Estimated by a model fitted to DFT

Compound  Space group  System  Method  Remark  Result
crystalline InGaZnO4, with Ga and Zn ordered in rows  -  nearest-neighbor pair of lithium substituting for zinc and a La_Zn substitution  ML-predicted HSE06  shallow levels aren't counted  transition level below conduction band (+1/0) 2.66 eV
zinc-blende GaP  -  first-neighbour pair formed by a single I atom replacing P and a single Cd atom replacing Ga  ML-predicted HSE06  shallow levels aren't counted  E_C − ε(+1/-1) 0.03 eV
β-Si3N4  P63/m  Ga_Si-Zn_Si complex  estimated HSE06  shallow levels aren't counted  depth of the 0/-1 level below the CBM 5.16 eV
zinc-blende InP  -  1NN complex of the O-on-P substitution with substitutional Sc on the In site  estimated HSE06  shallow levels aren't counted  +1/0 level below the conduction band minimum 0.2 eV
zincite (ZnO)  -  nearest-neighbour configuration of an empty Zn lattice site and the Mo_Zn substitutional defect  surrogate HSE06  shallow levels aren't counted  transition level below conduction band (+2/+1) 2.06 eV
α-Al2O3  -  V_Al-K_i pair  estimated HSE06  shallow levels aren't counted  transition level below conduction band (-1/-2) 6.4 eV
monoclinic HfO2  P21/c  N_O-Ni_i complex  surrogate HSE06  shallow levels aren't counted  ε(+4/+3) measured down from the conduction band edge 4.76 eV
2H-WSe2  P63/mmc  V_W-Ni_i complex  ML-predicted HSE06  shallow levels aren't counted  energy of the 0/-1 transition below the conduction band bottom 0.86 eV
bixbyite In2O3  -  P_O substitution paired with titanium on the indium site  surrogate HSE06  shallow levels aren't counted  distance of the +2/0 level below the conduction band 0.72 eV
diamond-cubic Ge  -  nearest-neighbor pair of a Co atom at an interstitial site and Pt substituting for Ge  ML-predicted HSE06  shallow levels aren't counted  CBM-referenced depth of ε(0/-1) 0.24 eV
2H-WS2  P63/mmc  complex of B substituting for W and substitutional Be on the W sublattice  ML-predicted HSE06  shallow levels aren't counted  distance of the -1/-2 level below the conduction band 0.79 eV
bixbyite Sc2O3  -  K on Sc's site next to interstitial H  ML-predicted HSE06  shallow levels aren't counted  transition level below conduction band (-1/-3) 1.32 eV
anatase TiO2  -  C_O-Li_Ti complex  ML-predicted HSE06  shallow levels aren't counted  E_C − ε(+1/-2) 0.01 eV
zinc-blende GaAs  -  Se-on-As substitution adjacent to a vacant As site  ML-estimated HSE06  shallow levels aren't counted  E_C − ε(+2/0) 0.87 eV
β-Ga2O3  C2/m  interstitial C next to interstitial Co  ML-estimated HSE06  shallow levels aren't counted  E_C − ε(+3/+2) 2.05 eV
4H-SiC  P63mc  oxygen interstitial beside a Cu_i interstitial  ML-estimated HSE06  shallow levels aren't counted  E_C − ε(+1/-1) 1 eV
B1 MgO  -  F on O's site next to Ge on Mg's site  ML-predicted HSE06  shallow levels aren't counted  +3/+1 thermodynamic level below the CBM 3.02 eV
wurtzite GaN  P63mc  V_N vacancy beside tellurium substituting for nitrogen  ML-predicted HSE06  shallow levels aren't counted  CBM-referenced depth of ε(+3/+2) 3.17 eV
c-Si  -  interstitial Cu directly beside N at an interstitial site  ML-HSE06  shallow levels aren't counted  E_C − ε(+1/0) 1 eV
cubic BN  -  fluorine replacing a nitrogen atom paired with molybdenum at a boron site  surrogate HSE06  shallow levels aren't counted  CBM-referenced depth of ε(0/-1) 1.29 eV
cuprite (Cu2O)  -  one Lu atom in place of a host Cu atom next to one Na atom in place of a host Cu atom  ML-predicted HSE06  shallow levels aren't counted  +2/+1 thermodynamic level below the CBM 0.77 eV
wurtzite AlN  P63mc  one Mn atom in an interstitial position as a nearest neighbour of one Sc atom in place of a host Al atom  ML-estimated HSE06  shallow levels aren't counted  charge transition level (+1/0) below the conduction band minimum 2.42 eV
tetragonal SrTiO3  -  Be on Ti's site next to a vacancy of O  ML-predicted HSE06  shallow levels aren't counted  charge transition level (+2/0) below the conduction band minimum 2.48 eV
rhombohedral LaAlO3  -  Ca occupying one La site adjacent to the As_O substitutional defect  ML-predicted HSE06  shallow levels aren't counted  ε(+2/0) measured down from the conduction band edge 3.38 eV